Output of a DFT surrogate for materials that may not exist (not first-principles results):

Compound & Symmetry & Theory & R at λ = 650 nm [%] \\
\hline
Sc2HfYSeN3 & P42mc, #105 & ML-r2SCAN & 35.4 \\